crystal & symmetry & system & functional & remark & result \\
\hline
C$_{15}$H$_{10}$N$_{2}$OS & P$\bar{1}$ & - & ML-r²SCAN+rVV10 & - & hole mass 7 m_e \\
LiRuAlGe & P4mm & - & ML-r2SCAN meta-GGA & - & formation enthalpy -0.4 eV/atom \\
RaH2 & Pnma & - & ML-r2SCAN meta-GGA & - & incompressibility 27 GPa \\
CdSc$_{2}$Te$_{4}$(010) slab & C2/c & from the bulk band edges & ML-HSE06 hybrid DFT & - & ionization potential 5.4 eV \\
cubic NiAl (111)/hexagonal perovskite Ba$_{5}$Ta$_{4}$O$_{15}$ (0001) & - & - & ML-r²SCAN+rVV10 with HSE06 band edges & this method failed a lab check & Schottky barrier height for electrons 0.2 eV \\
interface between PdPb$_{2}$ and c-BN (001) & - & - & ML-r2SCAN meta-GGA & - & interfacial energy σ 5.0 J m⁻² \\
NbSe$_{2}$ contact to 1L PtSe$_{2}$ & - & - & ML-r²SCAN+rVV10 & - & energy per unit area to separate the interface into unrelaxed slabs 0.3 J m⁻² \\
CaZnO$_{2}$ & P3m1 & V$_\text{Zn}$ defect & ML-HSE06 hybrid DFT & further charges may be stable & acceptor ionization energy (0/-) 1.0 eV \\
AlV$_{2}$PtN & P4/mmm & - & ML-r2SCAN meta-GGA & - & G 122 GPa \\
LiHf$_{3}$O$_{4}$(0001) slab & P$\bar{6}$m2 & - & ML-RPBE & - & E$_{ads}$(H) from RPBE -0.2 eV \\
TaC (100) contact to 1L ZrSe$_{3}$ & - & - & ML-r²SCAN+rVV10 & - & energy per unit area to separate the interface into unrelaxed slabs 1.3 J m⁻² \\
ZrCrBi$_{2}$As & Cmmm & - & ML-r2SCAN meta-GGA & - & G 33 GPa \\
C$_{32}$H$_{34}$N$_{2}$O$_{2}$S$_{2}$ & P$\bar{1}$ & - & ML-r²SCAN+rVV10 & - & hole mass 9 m_e \\
monolayer GaSe on NiSi2(110) & - & - & ML-r²SCAN+rVV10 & - & energy per unit area to separate the interface into unrelaxed slabs 0.3 J m⁻² \\
NaAg3O2 & Ibam & (010) surface, from the bulk band edges & ML-r2SCAN meta-GGA & - & ionization potential 4.8 eV \\
YSiTe3 & P-31m & Br on Te's site & ML-DD-RSH-CAM & further charges may be stable & (+/0) level relative to the valence band maximum 1.5 eV \\